Task: estimate the ML-r²SCAN result for amorphous SiO2/HfO2 with an oxide layer of 50% Ce and 50% Ca, at 10.9×10¹⁴ cations/cm² (remark: a learned potential made the glass; this method failed a lab check; the HfO2 is largely crystalline).
Answer: change in threshold voltage -0.63 V

Q: What does ML-r2SCAN+rVV10 give for YInSe2 (0001) (R-3m)?
A: The surface energy per unit area is 0.2 J m-2.

Q: What does ML-r2SCAN+rVV10 give for Pb(001) on C-ended W2C(110) (ζ-Fe2N structure) (remark: this method failed a lab check)?
A: The interface separation energy is 1.3 J m-2.

Task: estimate the ML-r2SCAN+rVV10 result for CaHfB5 (Pca21).
Answer: E_form -0.6 eV per atom

Q: What does ML-r2SCAN with HSE06 band edges give for Nb5Sb4 on GaAs(001) (remark: this method failed a lab check)?
A: The n-type barrier height is 0.7 eV.

Q: What does ML-r2SCAN+rVV10 with HSE06 band edges give for the Pt(001)/orthorhombic perovskite-type YAlO3(100) interface?
A: The n-type barrier height is 4.0 eV.

Task: estimate the ML-r²SCAN result for V6Zn4Ag2GeO22 (Cc) (at 300 K).
Answer: lattice thermal conductivity κ_pure of isotopically pure material 1.0 W/m·K

Q: What does ML-r2SCAN+rVV10 give for Zn2TeSe (I-42d)?
A: The electron effective mass is 0.13 m_e.

Q: What does ML-r2SCAN+rVV10 with HSE06 band edges give for In(101)/ML WSe2 (remark: this method failed a lab check)?
A: The n-type barrier height is 0.5 eV.

Task: estimate the ML-r²SCAN result for amorphous Ti61As39 oxynitride with 35% N (remark: a learned potential made the glass).
Answer: formation energy E_f -1.8 eV per atom

Q: What does ML-r2SCAN+D3 give for amorphous antimony-tellurium-sulfur (12 at.% Sb, 23 at.% Te and 65 at.% S) (remark: a learned potential made the glass)?
A: The predicted bandgap energy with band tails omitted is 1.2 eV.

Q: What does ML-r2SCAN+rVV10 with HSE06 band edges give for InGaSb2(100) [zincblende (110)] on top of CaPdF6(01-12)?
A: The band offset VBM(InGaSb2) − VBM(CaPdF6) is 3.8 eV.

Q: What does ML-r2SCAN+D3 give for amorphous silicon-arsenic-tellurium-selenium (17 at.% Si, 33 at.% As, 25 at.% Te and 25 at.% Se) (remark: a learned potential made the glass)?
A: The formation energy E_f is -0.1 eV per atom.

Task: estimate the ML-r2SCAN+rVV10 result for amorphous Sc/Lu-doped Ta2O5 (7 cation % Sc and 4 cation % Lu) (remark: a learned potential made the glass).
Answer: modulus of elasticity 93 GPa

Q: What does ML-r2SCAN with HSE06's shift give for amorphous Hf/Mg-doped Ta2O5 (9 cation % Hf and 6 cation % Mg) (remark: a learned potential made the glass; this method failed a lab check)?
A: The predicted Tauc gap is 4.7 eV.

Q: What does ML-r²SCAN give for Ca2ScCu2Si (Imm2)?
A: The compression modulus is 56 GPa.

Task: estimate the ML-r²SCAN result for the (112) surface of ZrTaRu6 (P4/mmm).
Answer: surface energy per unit area 2.5 J m-2

Q: What does ML-r²SCAN give for amorphous Si-Mg-Al-La-O (cation ratio Si:Mg:Al:La = 61:14:12:13) (remark: a learned potential made the glass)?
A: The formation energy E_f is -3.1 eV per atom.

Task: estimate the ML-HSE06 result for an In(S) center in BaCu2SnS4 (CBTS) (I222) (remark: further charges may be stable).
Answer: (+1/0) thermodynamic transition level above the valence band edge 0.8 eV

Task: estimate the ML-DD-RSH-CAM result for Se vacancy in Cu2MgSe2 (Pnnm) (remark: further charges may be stable).
Answer: (+1/0) thermodynamic transition level above the valence band edge 0.9 eV

Task: estimate the ML-r²SCAN result for SrZn2Sb6P2O19 (P-1).
Answer: hole effective mass 4 m_e

Task: estimate the ML-r2SCAN and PBEsol+U result for NiAl2S4 (Imma).
Answer: high-frequency dielectric constant ε_∞ 8.0

Q: What does ML-r2SCAN+rVV10 with HSE06 band edges give for GdInO3(10-10) on top of Sr2Sn(001) (remark: 4f levels left out)?
A: The band offset VBM(GdInO3) − VBM(Sr2Sn) is -3.6 eV.

Q: What does ML-r2SCAN+rVV10 give for CuPd(110) on TiB(101) (FeB structure) (remark: this method failed a lab check)?
A: The interface separation energy is 3.9 J m-2.

Q: What does ML-r²SCAN give for Zr3AlPS5 (Pnma)?
A: The compression modulus is 80 GPa.

Q: What does ML-r²SCAN give for CaSrFeGaO5 (P212121)?
A: The compression modulus is 126 GPa.

Task: estimate the ML-r²SCAN result for Zr3Te (111) (P4_2/n).
Answer: electron work function 3.4 eV

Task: estimate the ML-r²SCAN result for AlAg3 on amorphous Al2O3 (remark: a learned potential made the glass).
Answer: unrelaxed interfacial separation energy per unit area 0.9 J m-2

Q: What does ML-r²SCAN give for CoW (110) (P2_13)?
A: The surface energy per unit area is 3.1 J m-2.

Task: estimate the ML-r²SCAN result for KYO2 (10-14) (R-3m).
Answer: E_vac − E_VBM 4.0 eV

Task: estimate the ML-r2SCAN+rVV10 result for Al8BiAs7 (331) (F-43m) (from the bulk band edges).
Answer: E_vac − E_VBM 5.3 eV

Q: What does ML-r²SCAN give for ordered FeSe0.25S0.75 (Cmmm)?
A: The compression modulus is 55 GPa.